Approximate values from a learned model for materials that may not exist (not first-principles results):

ML-r2SCAN predicts that tetragonal Cr8Ni (I4/mmm) has an elastic constant (C66) of 96.0 GPa.